Neural-network predictions for real and hypothetical materials (not first-principles results):

We ran ML-DFT-r2SCAN on melt-quenched amorphous Si0.68Ti0.18B0.14O1.93 (remark: a learned potential made the glass) and found that its static dielectric constant is 4.87.